- DyPdAs (I4/mmm): ML-r2SCAN+rVV10 volume-normalized absorption cross section of a small nanosphere in water (400–700 nm) 12.1 μm²/μm³
- TaW2Rh (Ama2): ML-r2SCAN volume-normalized absorption cross section of a small nanosphere in water (400–700 nm) 8.87 μm²/μm³
- Y2In3Sn (R-3m): ML-r2SCAN volume-normalized absorption cross section of a small nanosphere in water (400–700 nm) 12.2 μm²/μm³
- ordered Sn2.5Ge0.5As2 (I4/mmm): ML-r2SCAN+rVV10 volume-normalized absorption cross section of a small nanosphere in water (400–700 nm) 5.71 μm²/μm³
- Y6As2CN (I4/mcm): ML-r2SCAN volume-normalized absorption cross section of a small nanosphere in water (400–700 nm) 16.4 μm²/μm³
- Ac3Ge5 (P21/m): ML-r2SCAN volume-normalized absorption cross section of a small nanosphere in water (400–700 nm) 12.1 μm²/μm³
- La3Pd2K4 (C222): ML-r2SCAN volume-normalized absorption cross section of a small nanosphere in water (400–700 nm) 42.4 μm²/μm³
- Li4SbTe (R-3m): ML-r2SCAN volume-normalized absorption cross section of a small nanosphere in water (400–700 nm) 8.54 μm²/μm³
- Zr2PtCu3Ga4 (P-4m2): ML-r2SCAN volume-normalized absorption cross section of a small nanosphere in water (400–700 nm) 15.9 μm²/μm³
- Mg3ZnGa3 (C2/m): ML-r2SCAN volume-normalized absorption cross section of a small nanosphere in water (400–700 nm) 7.96 μm²/μm³
- Sc40Sn16OsW7 (I4/mcm): ML-r2SCAN volume-normalized absorption cross section of a small nanosphere in water (400–700 nm) 14.5 μm²/μm³
- Y12Zn3Te4Se3S2 (I4mm): ML-r2SCAN+rVV10 volume-normalized absorption cross section of a small nanosphere in water (400–700 nm) 23.4 μm²/μm³
- Ga9Mg5Pt4 (P4/mmm): ML-r2SCAN volume-normalized absorption cross section of a small nanosphere in water (400–700 nm) 12.6 μm²/μm³
- MgAlNi2 (P4/mmm): ML-r2SCAN volume-normalized absorption cross section of a small nanosphere in water (400–700 nm) 22.6 μm²/μm³
- Rh6PtO (C2/m): ML-r2SCAN volume-normalized absorption cross section of a small nanosphere in water (400–700 nm) 9.3 μm²/μm³
- Y5SiGeS4 (C2/m): ML-r2SCAN volume-normalized absorption cross section of a small nanosphere in water (400–700 nm) 15.1 μm²/μm³